Surrogate-model predictions

* Ge-I, first-neighbour pair formed by a single Mn interstitial and substitutional Zn on the Ge site: ML-HSE06 energy released by the reaction Zn_Ge(-2) + Mn_i(+2) → Zn_Ge–Mn_i(0) 1.46 eV